compound  space group  case  method  remark  result
Ba2Sr4SiGe2Se12  P-4m2  -  ML-DD-r2SCANH with spin-orbit coupling  -  estimated VBM–CBM gap 2.9 eV
Ni$_{3}$RuPt  No. 2  -  ML-DFT-r2SCAN  -  Drude plasma frequency 3.7 eV
rhombohedral CuGaO$_{2}$(01-12)/trigonal SiO$_{2}$(01-11) heterojunction  -  -  ML-r2SCAN+rVV10 with HSE06 band edges  -  hole barrier from CuGaO$_{2}$ into SiO$_{2}$ 3.0 eV
Mg$_{2}$HgZnSe$_{4}$  No. 121  Li substituting for Mg ($\mathrm{Li_{Mg}}$)  ML-r2SCAN+rVV10 with HSE06 band edges  further charges may be stable  (1-/0) defect level above the top of the valence band 0.4 eV
crystalline VNbC2 on amorphous Al2O3  -  -  ML-DFT-r2SCAN  a learned potential made the glass  unrelaxed W$_{ad}$ 1.0 J m⁻²
HgCd$_{2}$Se$_{3}$  No. 9  F substituting for Se ($\mathrm{F_{Se}}$)  ML-DFT-HSE06  further charges may be stable  (0/1+) defect level above the top of the valence band 0.9 eV
Y$_{2}$Sc$_{2}$Ga$_{2}$O$_{9}$  No. 14  neutral vacancy on the Ga sublattice ($\mathrm{V_{Ga}}$), at the Ga-rich extreme  ML-DFT-r2SCAN  -  defect formation enthalpy ΔH$_{f}$ 8.4 eV
ZrVSb$_{4}$  No. 191  (0001) surface  ML-RPBE  -  E$_{ad}$ of C using RPBE 3.6 eV